This document contains no calculations or measurements, only machine-learned estimates of what each named method would give. Some random noise has been added.

With the ML-predicted HSE06 functional, the association energy (energy released on pairing, with all species neutral) for In0.5Ga0.5As, with In and Ga in alternate (001) planes (the real alloy is mostly random) containing an extra Al atom between lattice sites and a single Ag interstitial as nearest neighbours works out to about 0.47 eV.
The ML-predicted HSE06 number for the binding energy (separated minus paired, all defects neutral) of the nearest-neighbour pair of the Se-on-S substitution and a vacant S site in monolayer WS2 is 1.25 eV.
This section concerns a pair of adjacent defects in SiGe (F-43m) comprising substitutional vanadium on the Ge site and the Li_i defect, whose pair dissociation energy (energy needed to split the neutral pair into isolated neutral defects) in ML-predicted HSE06 is 0.97 eV.
Estimated relaxed work of separation for Pd(001) deposited over 6.8e14 N atoms per square centimetre on MoC(10-10) (tungsten carbide structure) (remark: not checked against measurements) (ML-predicted r2SCAN): 2.1 J/m2.
The ML-predicted r2SCAN prediction for the dopant segregation energy of an interstitial Pd atom at the interface that Si(001) forms with amorphous Zr0.9Al0.1O1.95 (remark: an idealized interface; a learned potential made the glass) is about -0.8 eV.
In the ML-predicted r2SCAN description of Sn(100) in contact with V-ended SrVO3(001) (cubic perovskite structure) across an interface containing 2.7 Mg atoms per square nanometre (remark: not checked against measurements), the work of separation (relaxed, with the impurity staying on whichever surface gives the lower energy) is about 0.6 J/m².
The dopant segregation energy (positive if the dopant prefers the semiconductor interior to every interface site) obtained with ML-predicted r2SCAN for the NbGe2/Si(110) heterointerface hosting a substitutional Sn atom (remark: an idealized interface) is -0.52 eV.
